Estimates for ideal, clean interfaces

Calculations on a Pd<sub>4</sub>S(110)/VIr<sub>3</sub>(110) junction with ML-r2SCAN+rVV10 yield a separation work of 4.81 J/m².
With ML-r2SCAN+rVV10, we obtain for a CaTi<sub>2</sub>O<sub>4</sub>(001)/Ti<sub>3</sub>AlN(110) junction a separation work of 2.87 J/m².
With ML-r2SCAN+rVV10, we obtain for a Zr<sub>3</sub>Si(110)/PrCd(100) junction a separation work of 2.62 J/m².
With ML-r2SCAN+rVV10, we obtain for Cmcm TaB(111) on P63/mmc ZrNi3(10-10) a separation work of 4.67 J/m².
Calculations on an Y(0001) coating on scheelite-type SrMoO<sub>4</sub>(112) with ML-r2SCAN+rVV10 (remark: this method failed a lab check: a work of adhesion's change between two substrates) yield an ideal work of separation (W<sub>sep</sub>) of 2.3 J/m².
Calculations on a Fe(111)/TiIr<sub>3</sub>(111) junction with ML-r2SCAN+rVV10 yield a separation work of 4.13 J/m².
Calculations on Im-3m W(110) on I4/m Nb4N5(100) with ML-r2SCAN+rVV10 yield a separation work of 3.18 J/m².
With ML-r2SCAN+rVV10, we obtain for a Ta<sub>2</sub>AlC(0001)/LaZn<sub>5</sub>(0001) junction a separation work of 4.31 J/m².
With ML-r2SCAN+rVV10, we obtain for a Pb(100)/NbSe<sub>2</sub>(0001) junction a separation work of 0.71 J/m².
Calculations on a Sr<sub>4</sub>As<sub>2</sub>O(001)/Ba<sub>2</sub>ZrS<sub>4</sub>(001) junction with ML-r2SCAN+rVV10 yield a separation work of 1.14 J/m².
Calculations on a RbLaO<sub>2</sub>(0001)/PbTi<sub>3</sub>O<sub>7</sub>(101) junction with ML-r2SCAN+rVV10 yield a separation work of 0.4 J/m².
With ML-r2SCAN+rVV10, we obtain for a CdF<sub>2</sub>(110)/rhombohedral Ga<sub>2</sub>O<sub>3</sub>(01-12) junction a separation work of 1.31 J/m².
With ML-r2SCAN+rVV10, we obtain for a Na(100)/BaMg<sub>2</sub>Bi<sub>2</sub>(0001) junction (remark: this method failed a lab check: work of separation) a separation work of 0.57 J/m².
With ML-r2SCAN+rVV10, we obtain for CuPd(110) on C-ended Ti3AlC(111) (antiperovskite structure) (remark: this method has passed no lab check, and failed one on pairs that react) an ideal work of separation (W<sub>sep</sub>) of 3.82 J/m².
Calculations on a Cu<sub>3</sub>Al(100)/cubic La(100) junction with ML-r2SCAN+rVV10 yield a separation work of 2.47 J/m².
Calculations on a LiPd(10-11)/Au(111) junction with ML-r2SCAN+rVV10 yield a separation work of 2.45 J/m².